Surrogate-model predictions

- BaTe3(100) (P-42_1m)/BaTiO3(110) (P4mm): ML-predicted r2SCAN+rVV10 work per unit area to separate the interface into two free surfaces 0.3 J m-2
- Pnma ZrGe(010) on P6/mmm SrPd5(10-10): ML-predicted r2SCAN+rVV10 work per unit area to separate the interface into two free surfaces 3.8 J m-2
- Ca(100) (Fm-3m)/ScS(100) (Fm-3m): ML-predicted r2SCAN+rVV10 work per unit area to separate the interface into two free surfaces 0.8 J m-2
- Dy(10-11) (P6_3/mmc)/MoS2(0001) (R3m): ML-predicted r2SCAN+rVV10 (remark: this method failed a lab check: work of separation) work per unit area to separate the interface into two free surfaces 1.7 J m-2
- SrSi6N8(100) (Imm2)/TeO2(101) (P4_12_12): ML-predicted r2SCAN+rVV10 work per unit area to separate the interface into two free surfaces 1.9 J m-2
- P6/mmm TaB2(0001) on Fm-3m Ag(110): ML-predicted r2SCAN+rVV10 work per unit area to separate the interface into two free surfaces 3.1 J m-2
- P63/mmc Cd(10-11) on Fm-3m PbS(110): ML-predicted r2SCAN+rVV10 (remark: this method failed a lab check: work of separation) work per unit area to separate the interface into two free surfaces 0.7 J m-2
- Pm-3n V3Sb(100) on Fm-3m K2SnCl6(100): ML-predicted r2SCAN+rVV10 (remark: this method failed a lab check: work of separation) work per unit area to separate the interface into two free surfaces 1.2 J m-2
- HoTl(111) (Pm-3m)/Ti2O(0001) (P-3m1): ML-predicted r2SCAN+rVV10 work per unit area to separate the interface into two free surfaces 3.1 J m-2
- Bi(0001) (R-3m)/NbRh3(100) (Pm-3m): ML-predicted r2SCAN+rVV10 work per unit area to separate the interface into two free surfaces 2.4 J m-2
- Ti(10-11) (P6_3/mmc)/SiS2(100) (Ibam): ML-predicted r2SCAN+rVV10 (remark: this method failed a lab check: work of separation) work per unit area to separate the interface into two free surfaces 2.2 J m-2
- P6/mmm YGa2(0001) on Fd-3m HfMo2(111): ML-predicted r2SCAN+rVV10 work per unit area to separate the interface into two free surfaces 4.1 J m-2
- BaH2(001) (Pnma)/Cu2MgSiSe4(010) (Pmn2_1): ML-predicted r2SCAN+rVV10 work per unit area to separate the interface into two free surfaces 1 J m-2
- Pnma HfSi(210) on I41md TaAs(001): ML-predicted r2SCAN+rVV10 work per unit area to separate the interface into two free surfaces 3.7 J m-2
- TiAl3(001) (I4/mmm)/SrZrO3(010) (Pnma): ML-predicted r2SCAN+rVV10 (remark: this method failed a lab check: work of separation) work per unit area to separate the interface into two free surfaces 1.7 J m-2
- I4/mcm Zr2Ni(211) on Cmcm Fe3Al2Si4(001): ML-predicted r2SCAN+rVV10 work per unit area to separate the interface into two free surfaces 4.4 J m-2